Machine-learning estimates, not calculations

{"formula": "film of NiSb (10-10) on Au2O3 (010)", "xc": "estimated r2SCAN+rVV10", "remark": "this method failed a lab check: work of separation", "separation work [J/m2]": 2.53}
{"formula": "film of Cu (111) on In (110)", "xc": "estimated r2SCAN+rVV10", "separation work [J/m2]": 2.01}
{"formula": "film of KErS2 (10-14) on tetragonal GeO2 (100)", "xc": "estimated r2SCAN+rVV10", "separation work [J/m2]": 0.6}
{"formula": "film of α-W (111) on NiSb2 (110)", "xc": "estimated r2SCAN+rVV10", "separation work [J/m2]": 3.67}